Surrogate-model predictions

Crystal; Functional; Remark; Result
bcc W (111) on top of hexagonal Na3Sb (0001); ML-predicted r2SCAN+rVV10; this method failed a lab check: work of separation; work per unit area to separate the interface into two free surfaces 1.26 J m⁻²
L12 VIr3 (110) on top of hexagonal Pt2Ge (10-10); ML-predicted r2SCAN+rVV10; -; work per unit area to separate the interface into two free surfaces 4.17 J m⁻²
cubic AuZn (110) on top of rhombohedral Y2C (10-14); ML-predicted r2SCAN+rVV10; -; work per unit area to separate the interface into two free surfaces 2.49 J m⁻²
tetragonal ZrH2 (101) on top of rhombohedral ScAlCO (01-12); ML-predicted r2SCAN+rVV10; this method failed a lab check: work of separation; work per unit area to separate the interface into two free surfaces 1.21 J m⁻²
tetragonal ZnSiAs2 (100) on top of hexagonal CuAlO2 (10-10); ML-predicted r2SCAN+rVV10; -; work per unit area to separate the interface into two free surfaces 0.77 J m⁻²
tetragonal BaTiO3 (110) on top of tetragonal CuInSe2 (103); ML-predicted r2SCAN+rVV10; -; work per unit area to separate the interface into two free surfaces 0.72 J m⁻²
Pt3Sn (111) in contact with tetragonal zirconia-structured HfO2 (001); ML-predicted r2SCAN+rVV10; this method failed a lab check: a work of adhesion's change between two substrates; reversible work per unit area to separate the interface into two free surfaces 0.93 J m⁻²
R-3m NaInS2(10-14) on P-3m1 Sm2O2Se(01-11); ML-predicted r2SCAN+rVV10; -; work per unit area to separate the interface into two free surfaces 0.71 J m⁻²
β-BaCu4S3 (010) on top of cubic CeO2 (111); ML-predicted r2SCAN+rVV10; -; work per unit area to separate the interface into two free surfaces 0.62 J m⁻²
Au (001) in contact with Y2O3 (110); ML-predicted r2SCAN+rVV10; this method failed a lab check: a work of adhesion's change between two substrates; reversible work per unit area to separate the interface into two free surfaces 1.05 J m⁻²
body-centered tetragonal In (110) on top of cubic C (100); ML-predicted r2SCAN+rVV10; this method failed a lab check: work of separation; work per unit area to separate the interface into two free surfaces 3.29 J m⁻²
B2 TiRe (111) on top of cubic SrPd2 (111); ML-predicted r2SCAN+rVV10; -; work per unit area to separate the interface into two free surfaces 2.58 J m⁻²
Pnma PdGe(111) on I4/mmm Pt2Si(101); ML-predicted r2SCAN+rVV10; -; work per unit area to separate the interface into two free surfaces 2.4 J m⁻²
TiAl (101) in contact with SrO (001); ML-predicted r2SCAN+rVV10; this method failed a lab check: a work of adhesion's change between two substrates; reversible work per unit area to separate the interface into two free surfaces 1.06 J m⁻²
hexagonal Tc (10-10) on top of cubic Sr3SnO (100); ML-predicted r2SCAN+rVV10; -; work per unit area to separate the interface into two free surfaces 2.12 J m⁻²
orthorhombic SrSn (010) on top of cubic Co2MnGa (110); ML-predicted r2SCAN+rVV10; -; work per unit area to separate the interface into two free surfaces 1.59 J m⁻²
orthorhombic NiSi (001) on top of scheelite-type HfGeO4 (001); ML-predicted r2SCAN+rVV10; this method failed a lab check: work of separation; work per unit area to separate the interface into two free surfaces 1.33 J m⁻²
cubic MgAg (110) on top of tetragonal CuMnAs (100); ML-predicted r2SCAN+rVV10; -; work per unit area to separate the interface into two free surfaces 1.8 J m⁻²
Sr (001) in contact with B-terminated ReB2 (0001); ML-predicted r2SCAN+rVV10; this method has passed no lab check, and failed one on pairs that react; reversible work per unit area to separate the interface into two free surfaces 2.2 J m⁻²
P21/m MoTe2(001) on Pnma PdSi(111); ML-predicted r2SCAN+rVV10; -; work per unit area to separate the interface into two free surfaces 1.01 J m⁻²
Pm-3m TmAu(111) on Im-3m Nb(100); ML-predicted r2SCAN+rVV10; -; work per unit area to separate the interface into two free surfaces 2.94 J m⁻²
R-3m MgAl2Se4(0001) on P42/mnm MgF2(100); ML-predicted r2SCAN+rVV10; -; work per unit area to separate the interface into two free surfaces 0.18 J m⁻²
hexagonal TaSi2 (10-10) on top of orthorhombic Ca2SnO4 (101); ML-predicted r2SCAN+rVV10; this method failed a lab check: work of separation; work per unit area to separate the interface into two free surfaces 2.17 J m⁻²
cubic BaNbO3 (110) on top of cubic BeSe (110); ML-predicted r2SCAN+rVV10; this method failed a lab check: work of separation; work per unit area to separate the interface into two free surfaces 1.36 J m⁻²